Estimated by a model fitted to DFT

monoclinic ZrO2, complex formed by Be replacing Zr and Mg replacing Zr (BeZr–MgZr) | ML-HSE06 | E_b for (Be(Zr)-Mg(Zr))^{0} formed from Be(Zr)^{0} + Mg(Zr)^{0} (positive means attraction): 1.4 eV
zinc-blende InP (F-43m), complex formed by a Cl interstitial defect and an O interstitial defect (Cl(i)–O(i)) | ML-HSE06 | E_b for Fermi energy at mid-gap (positive means attraction): 0.42 eV
alpha-quartz SiO2 (P3221), As on O's site next to Sr on Si's site | ML-HSE06 | E_b for neutral pair from neutral constituents (positive means attraction): 5.17 eV
CuAu-I ordered InGaAs2 (P-4m2), Y on Ga's site next to interstitial Be, an ordered alloy | estimated HSE06 | E_b for neutral pair from neutral constituents (positive means attraction): 0.2 eV
bixbyite In2O3, complex formed by Cu replacing In and Si replacing In (CuIn–SiIn) | surrogate HSE06 | E_b for Fermi energy at mid-gap (positive means attraction): 0.86 eV
InGaZnO4 (P2/m), complex formed by Al replacing Zn and Te replacing O (AlZn–TeO), modeled as an ordered alloy | estimated HSE06 | E_b for Fermi energy at mid-gap (positive means attraction): 0 eV
zinc-blende GaP (F-43m), complex formed by F replacing P and In replacing Ga (FP–InGa) | ML-estimated HSE06 | E_b for (F(P)-In(Ga))^{2-} formed from F(P)^{2-} + In(Ga)^{0} (positive means attraction): 0.76 eV
wurtzite GaN (P63mc), complex formed by Y replacing Ga and interstitial Ga (Y(Ga)–Ga(i)) | estimated HSE06 | E_b for (Y(Ga)-Ga(i))^{-} formed from Y(Ga)^{0} + Ga(i)^{+} + 2 e⁻ (positive means attraction): 0.54 eV